Estimated by a model fitted to DFT

## hexagonal Cd (0001)/trigonal BaMg2As2 (10-11)
estimated r²SCAN+rVV10 results
remark: this method failed a lab check: work of separation
work of separation (WoS): 0.69 J m-2

## P-AuBr (001)/tetragonal SnO2 (101)
estimated r²SCAN+rVV10 results
work of separation (WoS): 0.31 J m-2

## rhombohedral Sr3P2O8 (01-12)/anti-Ruddlesden-Popper Ca4P2O (001)
estimated r²SCAN+rVV10 results
work of separation (WoS): 0.89 J m-2

## B2O3 (01−11)/TiAl (101) interface
estimated r²SCAN+rVV10 results
remark: this method failed a lab check: a work of adhesion's change between two substrates
interfacial cleavage energy: 0.62 J m-2